These calculated values have been blurred a little, so none is exact.

System: monolayer SnO on TiC(100); functional: approximate r2SCAN+rVV10; work of separation without relaxation: about 1.24 J m⁻².
The short answer is that the approximate HSE06 with spin–orbit coupling conduction band step from GaAs0.6875Sb0.3125 to Al0.4375Ga0.5625As0.8125Sb0.1875 for a GaAsSb (31.25% Sb)/Al0.4375Ga0.5625As0.8125Sb0.1875 heterostructure on a (001) In0.375Ga0.625As substrate is 0.3 eV.
The approximate DFT-HSE06 binding energy of the complex (energy released on pairing) for neutral defects for an oxygen vacancy next to an aluminum-for-scandium substitution (VO–AlSc) in cubic Sc2O3 (#206) is about 0.3 eV.
For the conduction band step from PtSe2 to BiOCl of a BiOCl/PtSe2 heterobilayer, approximate r2SCAN+rVV10 with HSE06 band edges yields about -1.24 eV.
Note that the approximate dielectric-dependent hybrid with spin–orbit coupling conduction band step from KNb0.75Sb0.25O3 to BaTiO3 for a KNb0.75Sb0.25O3/BaTiO3 heterostructure on a (001) SrTiO3 substrate (remark: this method failed a lab check: barrier for electrons) is 0.44 eV.
Result for Mo0.5W0.5Te2 on MoTeS (remark: this method failed a lab check: barrier for holes), approximate r2SCAN+rVV10 with HSE06 band edges level, valence band step from Mo0.5W0.5Te2 to MoTeS: about -0.54 eV.
Next is La on Hf's site next to interstitial H in HfZrO4 (Pc, an ordered alloy) (remark: the host may rearrange around La_Hf–H_i(+2)), where approximate PBE0 puts the double donor level (+2/+1) above E_v at about 0.94 eV.
We report the approximate DFT-HSE06 binding energy of the complex (energy released on pairing) for neutral defects for a titanium-for-gallium substitution next to a calcium-for-gallium substitution (TiGa–CaGa) in beta-Ga2O3 (#12) as about 3.56 eV.
